Estimates from a network trained on simulations for real and hypothetical materials (not calculations).

ML-r²SCAN run on La3Pt4Ge4 [#71], neutral La vacancy (V_{La}), La-rich finished: formation enthalpy = 4.61 eV
ML-r2SCAN+U run on Mo6O11 [#2], neutral Mo vacancy (V_{Mo}), Mo-rich finished: formation enthalpy = 2.82 eV
ML-r²SCAN run on Cr4Si5 [#5], neutral Si vacancy (V_{Si}), Si-rich finished: formation enthalpy = 1.56 eV
ML-r²SCAN run on Cd4ZnS5 [#82], neutral S vacancy (V_{S}), S-rich finished: formation enthalpy = 2.95 eV
ML-r2SCAN+rVV10 run on CaSb2 (calcium diantimonide) [#11], neutral Ca vacancy (V_{Ca}), Ca-rich finished: formation enthalpy = 3.05 eV
ML-r²SCAN run on Li2MnSiSe4 [#31], neutral Se vacancy (V_{Se}), Se-rich finished: formation enthalpy = 2.97 eV
ML-r²SCAN run on Y2Ni6B [#225], neutral B vacancy (V_{B}), B-rich finished: formation enthalpy = 1.01 eV
ML-r²SCAN run on KZr2OTe2 [#123], neutral Te vacancy (V_{Te}), Te-rich finished: formation enthalpy = 3.42 eV
ML-r²SCAN run on Co5BaAl2B2 [#127], neutral Al vacancy (V_{Al}), Al-rich finished: formation enthalpy = 2.81 eV
ML-r²SCAN run on MnSbPt2 [#166], neutral Pt vacancy (V_{Pt}), Pt-rich finished: formation enthalpy = 0.78 eV
ML-r²SCAN run on Ba4Te2SeS [#150], neutral Ba vacancy (V_{Ba}), Ba-rich finished: formation enthalpy = 6.56 eV
ML-r2SCAN+rVV10 run on Ir6Ba2Ag [#12], neutral Ag vacancy (V_{Ag}), Ag-rich finished: formation enthalpy = 0.58 eV
ML-r2SCAN+rVV10 run on K2Fe4O7 [#162], neutral O vacancy (V_{O}), O-rich finished: formation enthalpy = 4.11 eV
ML-r²SCAN run on Na2GeSeO6 [#146], neutral O vacancy (V_{O}), O-rich finished: formation enthalpy = 2.21 eV
ML-r²SCAN run on Mg3SrTi4O12 [I4mm], neutral Mg vacancy, Mg-rich finished: formation enthalpy = 8.48 eV
ML-r²SCAN run on ZrTi7Sn7GePd8 [R3m], neutral Sn vacancy, Sn-rich finished: formation enthalpy = 3.54 eV
ML-r²SCAN run on Tm3Ni4Ge4 [Immm], neutral Tm vacancy, Tm-rich finished: formation enthalpy = 4.15 eV
ML-r²SCAN run on Mg10In9Ni3 [I4/mmm], neutral Ni vacancy, Ni-rich finished: formation enthalpy = 0.32 eV
ML-r2SCAN+U run on Mg2GeO4 (magnesium orthogermanate) [#70], neutral O vacancy (V_{O}), O-rich finished: formation enthalpy = 4.15 eV
ML-r2SCAN+U run on Ca2FeSbO6 [P21/c], neutral Sb vacancy, Sb-rich finished: formation enthalpy = 10.37 eV
ML-r²SCAN run on Li2Ti7N8 [#164], neutral Ti vacancy (V_{Ti}), Ti-rich finished: formation enthalpy = 3.04 eV
ML-r²SCAN run on Pt2Sn3 [#62], neutral Sn vacancy (V_{Sn}), Sn-rich finished: formation enthalpy = 1.48 eV
ML-r²SCAN run on La2ScCaO [#123], neutral Ca vacancy (V_{Ca}), Ca-rich finished: formation enthalpy = 1.51 eV
ML-r2SCAN+rVV10 run on RhAsS [#33], neutral As vacancy (V_{As}), As-rich finished: formation enthalpy = 3.63 eV
ML-r2SCAN+U run on SrMn7Cd12 [Im-3], neutral Cd vacancy, Cd-rich finished: formation enthalpy = 0.98 eV
ML-r²SCAN run on Y2RhPt3Al4 [#115], neutral Al vacancy (V_{Al}), Al-rich finished: formation enthalpy = 2.19 eV
ML-r²SCAN run on hexagonal thulium manganite [#185], neutral O vacancy (V_{O}), O-rich finished: formation enthalpy = 3.86 eV
ML-r²SCAN run on Hf2Zr3Ge5 [#63], neutral Hf vacancy (V_{Hf}), Hf-rich finished: formation enthalpy = 2.56 eV
ML-r²SCAN run on InAl2Te3 [#12], neutral Al vacancy (V_{Al}), Al-rich finished: formation enthalpy = 1.89 eV
ML-r²SCAN run on Th2Ir2In [P4/mbm], neutral Th vacancy, Th-rich finished: formation enthalpy = 3.72 eV
ML-r2SCAN+rVV10 run on Ba2Ga5As4P2 [#13], neutral Ga vacancy (V_{Ga}), Ga-rich finished: formation enthalpy = 1.02 eV
ML-r²SCAN run on NaLaPdO3 [#2], neutral O vacancy (V_{O}), O-rich finished: formation enthalpy = 2.86 eV